Estimates, from a fitted model

compound | ML-estimated band gap [eV]
Cu2CdSn0.63Si0.37Se4: 1.20
Mg₂Hg₀.₉Ni₀.₁F₆: 5.69
Cu₂FeGeTe₄: 0.80
HoScV2O8: 3.54
CaRb₂O₄: 4.11
Ga₀.₉₅In₀.₀₅N: 3.06
SrGe₂S₅: 3.06
Sc₃RbO₅: 5.21
TlSbO₂: 2.27
CsLaCuS₂.₄O₀.₆: 1.83
Sn₂SrS₅: 2.09
CsYTe₄O₁₀: 3.49
ScCsS₂ (P4₁, tetragonal): 3.12
Y₂.₉₅Gd₀.₀₅LaS₆: 2.29
ZnEuSiSe₄: 2.42
KHgBiSe3: 1.36
HfSe₀.₁₅O₁.₈₅: 4.34
SnCd₈Mg₂Te₁₁: 1.62
KIn3Se5: 2.09
CuCs₄Sb₂F₁₂: 2.50
Cu₂Pd₃Ta₁₁O₃₀: 2.16
Cs₀.₄Rb₀.₆CdBr₃: 3.94
LiAl₀.₈In₀.₂Te₂: 2.43
FeCl₁.₈₄F₀.₁₆: 3.90
Cd₀.₄₉Hg₀.₅₁Te (F4̄3m, cubic): 0.36
LiNb0.6Ta0.4O3: 3.96
FeF₂C₂S₂: 2.52
Cu₀.₄₅Ag₁.₃₅Se: 0.62
Ag₄.₃₆Ba₆Sn₂.₆₄S₁₆: 2.14
RbLaTe3.84S0.16: 1.01
Hg₂Tl₆Se₃S₂: 1.09
SrTi4Co0.1Cu2.9O12: 1.57